Estimated by a model fitted to DFT

compound & functional & remark & work of separation [J/m²] \\
\hline
Pt$_{3}$Si(110) on a ZrSi(001) substrate & surrogate r2SCAN+rVV10 & - & 3.83 \\
HfTe$_{2}$(0001) on a K$_{2}$PdCl$_{6}$(111) substrate & surrogate r2SCAN+rVV10 & this method failed a lab check: work of separation & 0.26 \\
Ir$_{4}$Si$_{5}$(10$\bar{1}$) on a SrCaSi(100) substrate & surrogate r2SCAN+rVV10 & this method failed a lab check: work of separation & 1.7 \\
Pm-3m Ti3AlC(111) on Pm-3m KZnF3(110) & surrogate r2SCAN+rVV10 & this method failed a lab check: work of separation & 1.93 \\
Fd-3m TiW(111) [bcc (111)] on P-4m2 InGaP2(100) [zincblende (110)] & surrogate r2SCAN+rVV10 & this method failed a lab check: work of separation & 3.47 \\
TiAl(101) on a WC(10$\bar{1}$0) substrate & surrogate r2SCAN+rVV10 & - & 4.68 \\
Pt$_{2}$Te$_{3}$(0001) on a Ta$_{2}$N(0001) substrate & surrogate r2SCAN+rVV10 & - & 2.22 \\
P63/mmc Zr(0001) on P4/mbm Ta3B2(110) & surrogate r2SCAN+rVV10 & - & 5.28 \\